Learned estimates of DFT results:

Q: What does ML-HSE06 + spin-orbit coupling give for Si/Si, strained to GaAs (110) (remark: this method failed a lab check)?
A: The conduction-band offset (second layer minus the first layer) is 0.01 eV.

Q: What does ML-HSE06 + spin-orbit coupling give for AlxGa1−xN (x = 0.5625)/In0.0625Al0.0625Ga0.875N, strained to Mg0.25Zn0.75O (0001) (remark: this method failed a lab check)?
A: The conduction-band offset (In0.0625Al0.0625Ga0.875N minus Al0.5625Ga0.4375N) is -0.71 eV.

Task: estimate the ML-HSE06 + spin-orbit coupling result for In0.625Al0.375As/Hg0.3125Cd0.6875S0.625Se0.375 on AlP0.5625Sb0.4375(001) (remark: this method failed a lab check).
Answer: conduction-band offset (Hg0.3125Cd0.6875S0.625Se0.375 minus In0.625Al0.375As) -0.77 eV

Q: What does ML-HSE06 + spin-orbit coupling give for ZnxMg1−xSe (x = 0.6875)/Al0.125Ga0.875As0.1875P0.8125, strained to Si0.25Ge0.75 (110) (remark: this method failed a lab check)?
A: The conduction-band offset (Al0.125Ga0.875As0.1875P0.8125 minus Zn0.6875Mg0.3125Se) is 0.10 eV.

Q: What does ML-HSE06 + spin-orbit coupling give for Al0.0625Ga0.9375As0.125Sb0.875/AlSb, strained to In0.25Al0.75As0.25Sb0.75 (001) (remark: this method failed a lab check)?
A: The conduction-band offset (AlSb minus Al0.0625Ga0.9375As0.125Sb0.875) is 0.60 eV.

Task: estimate the ML-HSE06 + spin-orbit coupling result for Si0.09375Ge0.90625/AlAs on InP(001) (remark: this method failed a lab check).
Answer: conduction-band offset (AlAs minus Si0.09375Ge0.90625) 0.30 eV

Task: estimate the ML-HSE06 + spin-orbit coupling result for CdS1−xSex (x = 0.5)/Al0.4375Ga0.5625As0.5Sb0.5, strained to InP (001) (remark: this method failed a lab check).
Answer: conduction-band offset (Al0.4375Ga0.5625As0.5Sb0.5 minus CdS0.5Se0.5) 0.99 eV

Q: What does ML-HSE06 + spin-orbit coupling give for CdSe/Al0.4375Ga0.5625As0.0625Sb0.9375 on InP(001) (remark: this method failed a lab check)?
A: The conduction-band offset (Al0.4375Ga0.5625As0.0625Sb0.9375 minus CdSe) is 1.09 eV.

Q: What does ML-HSE06 + spin-orbit coupling give for Al0.75Ga0.25As/ZnS0.625Te0.375 on InP(001) (remark: this method failed a lab check)?
A: The conduction-band offset (ZnS0.625Te0.375 minus Al0.75Ga0.25As) is -0.09 eV.

Q: What does ML-HSE06 + spin-orbit coupling give for In0.125Ga0.875As/CdSe on InAs(001) (remark: this method failed a lab check)?
A: The conduction-band offset (CdSe minus In0.125Ga0.875As) is 0.11 eV.

Q: What does ML-HSE06 + spin-orbit coupling give for InxGa1−xAs (x = 0.5)/InxAl1−xP (x = 0.25), strained to GaAs (001) (remark: this method failed a lab check)?
A: The conduction-band offset (In0.25Al0.75P minus In0.5Ga0.5As) is 0.30 eV.

Task: estimate the ML-HSE06 + spin-orbit coupling result for Al0.3125Ga0.6875As0.75P0.25/In0.125Al0.3125Ga0.5625As0.5625Sb0.4375, strained to GaAs (001) (remark: this method failed a lab check).
Answer: conduction-band offset (In0.125Al0.3125Ga0.5625As0.5625Sb0.4375 minus Al0.3125Ga0.6875As0.75P0.25) -0.06 eV